These calculated values have been blurred a little, so none is exact.

The valence-band edge of the bottom layer above that of the top layer that approximate r2SCAN+rVV10 with HSE06 band edges assigns to a TiNBr/In2Se3-tet van der Waals heterostructure (remark: unreliable, as it has next to no gap; this method failed a lab check: barrier for holes) is about 1.4 eV.
Our approximate DFT-HSE06 estimate of the (0/-1) defect level above the top of the valence band for C on B's site next to O on N's site in BN (F-43m) is about 5.8 eV.
For a pair made of B substituting for C and O substituting for C in 3C-SiC (F-43m, no. 216), approximate DFT-r2SCAN gives the ΔE relative to the closest pair (lowest found, q = +1, d = 4.36 Å) as about 0.37 eV.
For a system consisting of diffusion of interstitial Ni in zircon-type HfSiO4 (q=+2, unpaired electrons: 2), the approximate DFT-r2SCAN [0 0 1] migration barrier is about 0.36 eV.
Using approximate DFT-r2SCAN, we find that the migration barrier for 3D percolation for Hf migration by the interstitial mechanism in BN (F-43m, zinc-blende, charge +4) is about 4.56 eV.
